Surrogate-model predictions

{"formula": "cubic AuZn (100) with a rutile RuO2 (110) overlayer", "xc": "ML-predicted r²SCAN+rVV10", "work of separation [J/m²]": 2.68}
{"formula": "L10 NbIr (110) with a cubic LaMg (110) overlayer", "xc": "ML-predicted r²SCAN+rVV10", "work of separation [J/m²]": 2.98}
{"formula": "AgMg (110)/Re-terminated rhenium diboride-structured ReB2 (0001)", "xc": "ML-predicted r²SCAN+rVV10", "remark": "this method has passed no lab check, and failed one on pairs that react", "work of separation [J/m²]": 3.29}
{"formula": "rhombohedral NaHF2 (01-12) with a tetragonal CaMoO4 (001) overlayer", "xc": "ML-predicted r²SCAN+rVV10", "work of separation [J/m²]": 0.47}